Estimates for ideal, clean interfaces

estimated r2SCAN+rVV10 predicts that the orthorhombic TiSi(001)/tetragonal BaMoO4(101) interface (remark: this method failed a lab check: work of separation) has a work of separation of 0.99 J/m².
estimated r2SCAN+rVV10 gives the orthorhombic HfSi(001)/cubic ZnS(110) interface (remark: this method failed a lab check: work of separation) a work of separation of 1.25 J/m².